Estimated by a model fitted to DFT

| compound | space group | system | theory | activation energy for migration [eV] |
|---|---|---|---|---|
| BAs | F-43m | vacancy-mediated Ti_B (V_B partner) in the -1 charge state, zinc-blende | ML-estimated HSE06 | 3.92 |